1. AgCd2BTe4(210) surface (Pmn21), from the bulk band edges: ML-DFT-HSE06 ionisation energy 5.44 eV
2. Ce2(O2)F2(11-1) surface (C2/m), from the bulk band edges: ML-DFT-HSE06 ionisation energy 4.73 eV
3. MgCd4S5(01-13) surface (P3m1), from the bulk band edges: ML-r²SCAN+rVV10 ionisation energy 6.26 eV
4. FeNb3O9(10-1) surface (P21/m), from the bulk band edges: ML-DFT-HSE06 ionisation energy 8.31 eV
5. Na4PbS4(101) surface (P-421c), from the bulk band edges: ML-DFT-HSE06 ionisation energy 5.26 eV
6. LiMgAsO4(100) surface (Pnma), from the bulk band edges: ML-DFT-HSE06 ionisation energy 7.07 eV
7. Tb3NTe3(11-2) surface (P21/c), from the bulk band edges: ML-DFT-r2SCAN (remark: 4f levels left out) ionisation energy 4.91 eV
8. BeAgSeF(112) surface (P4/nmm), from the bulk band edges: ML-DFT-HSE06 ionisation energy 6.05 eV
9. alluaudite-type Na3In2(PO4)3(010) surface, from the bulk band edges: ML-DFT-HSE06 ionisation energy 7.99 eV
10. In2Mg(CO3)2·4H2O(100) surface (P21/c), from the bulk band edges: ML-DFT-HSE06 ionisation energy 8.03 eV
11. Fr2BaP2O6 (R-3m), (0001) surface, from the bulk band edges: ML-DFT-r2SCAN ionisation energy 3.86 eV
12. CaAcPO5(01-12) surface (P3121), from the bulk band edges: ML-DFT-r2SCAN ionisation energy 6.34 eV
13. Ba3In2O6(103) surface (I4/mmm), from the bulk band edges: ML-DFT-r2SCAN ionisation energy 3.46 eV
14. BaO(11-20) surface (P63mc), from the bulk band edges: ML-DFT-HSE06 ionisation energy 3.60 eV
15. K3MnCrO8(01-12) surface (R3m), from the bulk band edges: ML-DFT-HSE06 ionisation energy 6.57 eV
16. AsHS2(011) surface (Pna21), from the bulk band edges: ML-DFT-HSE06 ionisation energy 6.36 eV
17. Sr3NbAs3O(201) surface (Pnma), from the bulk band edges: ML-r²SCAN+rVV10 ionisation energy 4.06 eV
18. Ba2Si7O16(0001) surface (R-3), from the bulk band edges: ML-DFT-r2SCAN ionisation energy 5.01 eV
19. Na2CuF4(100) surface (P21/c), from the bulk band edges: ML-DFT-r2SCAN ionisation energy 5.34 eV
20. Na3PPdO6(0001) surface (P63/mmc), from the bulk band edges: ML-DFT-HSE06 ionisation energy 5.28 eV
21. Na2(CH3)2B12H12 (Pm), (001) surface, from the bulk band edges: ML-r²SCAN+rVV10 ionisation energy 7.06 eV
22. Ge3As2Se6(0001) surface (R-3m), from the bulk band edges: ML-r²SCAN+rVV10 ionisation energy 4.76 eV
23. AgGaO2 (P63/mmc), (11-20) surface, from the bulk band edges: ML-DFT-r2SCAN ionisation energy 5.43 eV
24. BaV8O21(110) surface (P-1), from the bulk band edges: ML-DFT-r2SCAN ionisation energy 7.74 eV
25. Ba3MgAs4Pb4O2(0001) surface (R-3m), from the bulk band edges: ML-DFT-r2SCAN ionisation energy 3.23 eV
26. Tl2Ag2Hf3Se8(20-1) surface (C2/m), from the bulk band edges: ML-r²SCAN+rVV10 ionisation energy 4.63 eV
27. GdAu3O6(01-1) surface (P-1), from the bulk band edges: ML-DFT-r2SCAN ionisation energy 6.64 eV
28. NiSnF6(10-12) surface (P-31c), from the bulk band edges: ML-DFT-HSE06 ionisation energy 10.86 eV
29. BiVO4(001) surface (I41/a), from the bulk band edges: ML-DFT-r2SCAN ionisation energy 7.40 eV
30. MgAl2TiO6 (P1), (1-10) surface, from the bulk band edges: ML-DFT-HSE06 ionisation energy 8.32 eV
31. scheelite TbVO4(112) surface, from the bulk band edges: ML-DFT-r2SCAN (remark: 4f levels left out) ionisation energy 7.60 eV
32. SrGa2O4(010) surface (P21/c), from the bulk band edges: ML-DFT-r2SCAN ionisation energy 6.99 eV